Estimates, from a fitted model

# ML-estimated Poisson ratio; ML-estimated thermal conductivity κ [W/(m K)]; ML-estimated Debye θ [K]
HfSc2 = 0.28 14 276
Ti3N4 (trititanium tetranitride) = 0.24 7.1 768
Si0.2Sn0.8N2 = 0.22 23 630
Co0.13Li12.87Si4 = 0.21 4.6 504
Ba3InCl9 = 0.31 0.69 197
GdNi2.9Al0.1 = 0.31 16 307
SrSe2S5 = 0.28 1.2 200
Hf0.98Nb0.02B2 = 0.12 110 716